# Predictions of a model fitted to DFT for materials that may not exist

When Ba₂Zn₂As₂O in P6₃/mmc is calculated with ML-DFT-r2SCAN, the static dielectric constant is 19.3.